Surrogate-model predictions

When vanadium at the C position neighboring Sc at the Si position in 4H-SiC is calculated with ML-hybrid DFT (HSE06), the binding energy (positive if they attract) (Sc_Si(0) + vanadium_C(+2) → Sc_Si–vanadium_C(+2)) is 1.53 eV.

When a complex of Se at a site normally held by O and a single As atom replacing Zr at nearest-neighbour separation in m-ZrO2 is calculated with estimated HSE06, the defect-pair binding energy for As_Zr(+1) + Se_O(0) → As_Zr–Se_O(+1) is 1.26 eV.

When interstitial Cl beside a S_O substitution in rhombohedral perovskite LaAlO3 is calculated with estimated HSE06 (remark: shallow levels aren't counted), the energy of the +1/0 transition below the conduction band bottom is 2.96 eV.

We ran surrogate HSE06 on a C atom at an interstitial site paired with a Li interstitial in diamond cubic Si in Fd-3m (remark: shallow levels aren't counted) and found that its energy of the 0/-1 transition above the valence band top is 1.05 eV.

We ran ML-estimated HSE06 on substitutional S on the O sublattice next to a Cr atom at an interstitial site in monoclinic HfO2 and found that its binding energy evaluated at the host's own trapped hole's level is -5 eV.

We ran surrogate r2SCAN on migration of interstitial Pt in ZnS in F-43m (zinc-blende, charge +1) and found that its long-range migration barrier is 0.54 eV.

When the nearest-neighbour configuration of Ti occupying one Be site and an extra H atom between lattice sites in wurtzite BeO in P63mc is calculated with estimated HSE06, the binding energy of the pair in charge state -3 is 0.17 eV.

When Na at a site normally held by Ca and the Cl_F substitutional defect on neighbouring sites in fluorite CaF2 is calculated with surrogate HSE06, the neutral-state association energy is 1.83 eV.

When As on O's site next to Te on O's site in HfZrO4 in Pc (an ordered alloy) is calculated with ML-predicted HSE06, the reaction energy gain for As_O(+1) + Te_O(0) → As_O–Te_O(+1) is 1.31 eV.

We ran surrogate r2SCAN on S migration by the vacancy mechanism in CdTe in F-43m (zinc-blende, on Te's site, paired with a vacancy of Te, charge 0) and found that its migration barrier is 1.59 eV.

When a complex of Al on the Ge site and P replacing a Ge atom in rutile GeO2 in P42/mnm is calculated with ML-estimated HSE06 (remark: shallow levels aren't counted), the +1/0 level, VBM-referenced is 0.06 eV.

When a cadmium atom occupying a boron site beside beryllium replacing a boron atom in cubic BN is calculated with surrogate HSE06, the binding energy (positive if they attract) (Be_B(-1) + Cd_B(-1) → Be_B–Cd_B(-2)) is -0.94 eV.